These calculated values have been blurred a little, so none is exact

formula	symmetry	case	theory	remark	result
m-hafnium(IV) oxide	-	La$_\text{Hf}$–Cu$_\text{i}$ center	approximate hybrid DFT (HSE06)	-	(0/1+) charge transition level above the VBM 2.5 eV
monoclinic ZrO2	P21/c	C on O's site next to interstitial H	approximate hybrid DFT (HSE06)	-	(1+/3+) charge transition level above the VBM 2.87 eV
alpha-quartz silicon(IV) oxide	No. 154	Mg$_\text{Si}$–Li$_\text{i}$ center	approximate hybrid DFT (HSE06)	the host may rearrange around Mg_Si–Li_i(+2)	(1+/2+) charge transition level above the VBM 0.16 eV
wurtzite AlN	P63mc	C on N's site next to Mg on Al's site	approximate hybrid DFT (HSE06)	-	(1-/0) charge transition level above the VBM 1.41 eV